1. C2/m NbAs2(20-1) on Ibam Ca2NiP2(010): ML-r2SCAN+rVV10 with HSE06 band edges (remark: this method failed a lab check) n-type barrier height 0.5 eV
2. NaTa0.5Sb0.5O3/lanthanum scandate heterojunction, pseudomorphic on KTaO3(001): an ML model of a dielectric-dependent hybrid+SOC (remark: this method failed a lab check) valence band offset (NaTa0.5Sb0.5O3 relative to LaScO3) -0.5 eV
3. Pb10H26IKN2O6 in P-1: ML-hybrid DFT (HSE06) predicted bandgap 2.9 eV
4. monoclinic Tb2Ho4O9 (terbium holmium oxide) in C2/m: ML-DFT (r2SCAN) conduction-band effective mass 0.7 m₀
5. K6Zn2Sb3Au in R-3, (10-11) surface: ML-r2SCAN+rVV10 ionization potential (IP) 2.6 eV
6. rhombohedral HgGaPTe in R3m: ML-r2SCAN+rVV10 (remark: without LO-TO splitting) highest Γ-point phonon frequency 328 cm⁻¹
7. Nd4Si3Se12 in R3c: ML-DFT (r2SCAN) bulk elastic modulus 50 GPa
8. hafnium oxide with a crystalline W3AlN4 overlayer: ML-DFT (r2SCAN) (remark: a learned potential made the glass) rigid work of separation 2.1 J m-2
9. amorphous Sn62Al27In11 oxide: ML-r2SCAN+rVV10 (remark: a learned potential made the glass) tensile modulus 138 GPa
10. rhombohedral LiPb (11-20)/tetragonal barium tungstate (101) contact: ML-r2SCAN+rVV10 with HSE06 band edges (remark: this method failed a lab check) n-type barrier height 1.2 eV
11. Nb5Te4/AlGaN2 (0001) interface: ML-r2SCAN with HSE06 band edges (remark: this method failed a lab check) n-type barrier height 0.9 eV
12. NaNH2 in I-4: ML-hybrid DFT (HSE06) high-frequency relative permittivity 2.4
13. Ta5Mo2 in R-3m, (0001) surface: ML-DFT (r2SCAN) workfunction 3.8 eV
14. triclinic Ba2Sr2TaVCr2O12 in P-1: ML-r2SCAN+rVV10 effective hole mass 5 m₀
15. tetragonal Ag-Au-Sn compound AgAu6Sn in P4/mmm: ML-DFT (r2SCAN) predicted bandgap 0.0 eV
16. amorphous SiO2/HfO2 with an oxide layer of 75% Na and 25% Be: ML-DFT (r2SCAN) (remark: a learned potential made the glass; this method failed a lab check; the HfO2 is largely crystalline) threshold voltage shift -1.32 V